At the ML-r2SCAN level, In1 Pt7 Si4 Y8 (Immm) shows an E_form of -1.2 eV/atom.

According to ML-r2SCAN, Re in Al at 900 K has a ΔG_seg (bulk → GB) of -0.3 eV.

According to ML-r2SCAN+D3, a-Se73As23Te4 (remark: a learned potential made the glass) has a formation energy of 0.0 eV/atom.

According to ML-r2SCAN, CsEuSO4 (Pnma) has an effective mass of electrons of 0.8 m₀.

According to ML-r2SCAN with HSE06 band edges, Zr2Si on AlN(0001) (remark: this method failed a lab check) has a barrier height ΦBn of 2.5 eV.

At the ML-r2SCAN+U level, As1 Na1 Ni2 O7 Ti1(0001) (R-3) shows a valence band maximum below the vacuum level of 5.6 eV.

At the ML-r2SCAN level, Ag2 F4 Ni1 (P212121) shows an effective mass of electrons of 0.5 m₀.

At the ML-r2SCAN+D3 level, a-Ge43Te35Si11Se11 (remark: a learned potential made the glass) shows a formation energy of 0.0 eV/atom.

At the ML-r2SCAN with HSE06 band edges level, InGaP2 (001) covered by W5Si3 (remark: this method failed a lab check) shows a barrier height ΦBn of 0.8 eV.

According to ML-HSE06, Ag1 F7 Sc2 (R-3m) has an electronic contribution to the dielectric constant of 2.3.

According to ML-r2SCAN+rVV10, Pm-3m SrTiO3(110) on F-43m LiZnN(110) (remark: this method failed a lab check) has an interfacial work of separation of 1.3 J/m2.

According to ML-HSE06, O5 P2 (P4/nmm) has an E_form of -2.0 eV/atom.